# Output of a DFT surrogate (not first-principles results)

Calculations on KInSb4 [I-4m2] (at T = 300 K) with ML-r2SCAN yield an isotopically pure lattice thermal conductivity of 1.07 W/(m K). Calculations on BeCdTe2 [P3m1] with ML-r2SCAN yield a mean lattice thermal conductivity with one isotope of each element at 300 K by the Boltzmann equation in r2SCAN of 7.9 W/(m K). Calculations on Sr2Ag2TeSF2 [P4mm] (at T = 300 K) with ML-r2SCAN yield an isotopically pure lattice thermal conductivity of 1.03 W/(m K). With ML-r2SCAN, we obtain for La2Cd2O5 [C2/m] (at T = 300 K) an isotopically pure lattice thermal conductivity of 3.4 W/(m K). With ML-r2SCAN, we obtain for HfBi4At3Ir [P2/m] a mean lattice thermal conductivity with one isotope of each element at 300 K by the Boltzmann equation in r2SCAN of 0.95 W/(m K). Calculations on barium squarate (BaC4O4) [I4/mcm] with ML-r2SCAN yield a mean lattice thermal conductivity with one isotope of each element at 300 K by the Boltzmann equation in r2SCAN of 3.5 W/(m K). With ML-r2SCAN+U+rVV10, we obtain for La4W3Au2O18 [P-62c] (at T = 300 K) an isotopically pure lattice thermal conductivity of 3.12 W/(m K). With ML-r2SCAN, we obtain for Ba9U2TeO18 [R-3] a mean lattice thermal conductivity with one isotope of each element at 300 K by the Boltzmann equation in r2SCAN of 1.44 W/(m K). With ML-r2SCAN+rVV10, we obtain for Cs2HgO2 [Pbam] (at 300 K) an isotopically pure lattice thermal conductivity of 1.19 W/(m K). Calculations on FeLuIn2O6 [R3] (at T = 300 K) with ML-r2SCAN+U yield an isotopically pure lattice thermal conductivity of 9.1 W/(m K). With ML-r2SCAN, we obtain for copper germanium sulfide (Cu2GeS3) [Cc] (at T = 300 K) an isotopically pure lattice thermal conductivity of 5.9 W/(m K). With ML-r2SCAN+rVV10, we obtain for SSe [Pbam] a mean lattice thermal conductivity with one isotope of each element at 300 K by the Boltzmann equation in r2SCAN of 2.16 W/(m K).